# Output of a DFT surrogate for materials that may not exist

At the ML-DFT (r2SCAN) level, HfAlSi (space group Cmcm) shows a Drude plasma energy ħΩ_p of 5.0 eV.
At the ML-DFT (r2SCAN) level, orthorhombic SnB4O7 (space group No. 31) (remark: without LO-TO splitting) shows a highest Γ-point phonon frequency of 1268 cm^-1.